{"compound": "KAl4O2N3", "space_group": "P-4m2", "method": "ML-r²SCAN+rVV10", "B_0 [GPa]": 132}
{"compound": "Ca2AlSi2O6N", "space_group": "P-421m", "system": "(201) surface", "method": "ML-r2SCAN meta-GGA", "ionization potential [eV]": 5.4}
{"compound": "Ti2GeMo3", "space_group": "Pmmn, No. 59", "method": "ML-r2SCAN meta-GGA", "B_0 [GPa]": 199}
{"compound": "LuCuZrS4", "space_group": "Imma, No. 74", "method": "ML-HSE06 hybrid DFT", "estimated energy band gap [eV]": 0.8}
{"compound": "Hf6Zr2TeO19", "space_group": "P21/m, No. 11", "method": "ML-r2SCAN meta-GGA", "m_h [m_e]": 3}
{"compound": "AlAs/InAs0.3125P0.6875 on Al0.1875Ga0.8125As0.125P0.875(001)", "method": "ML-HSE06 + SOC", "remark": "this method failed a lab check", "valence-band offset (AlAs minus InAs0.3125P0.6875) [eV]": -0.5}
{"compound": "CdSc2S4 bilayer (space group No. 160)", "method": "ML-r²SCAN+rVV10", "remark": "this method failed a lab check", "work of separation [J/m2]": 0.36}
{"compound": "ZrSiP2", "space_group": "Pm, No. 6", "method": "ML-r2SCAN meta-GGA", "estimated energy band gap [eV]": 0.0}